Within ML-r2SCAN, rhombohedral ScAl₂CON in R3̄m, rhombohedral is found to have a high-frequency relative permittivity of 6.71.

tetragonal MgInAlO₄ in P4₁22, tetragonal was studied in ML-HSE06, on the structure from r2SCAN+U, where its high-frequency dielectric constant (HSE06) equals 3.29.